Calculated results with some random noise added

approximate HSE06 run on baddeleyite-type HfO2, complex of calcium at a hafnium site and tantalum on the hafnium site finished: fixed-charge binding energy for Ca_Hf(-2) + Ta_Hf(+1) → Ca_Hf–Ta_Hf(-1) = 0.51 eV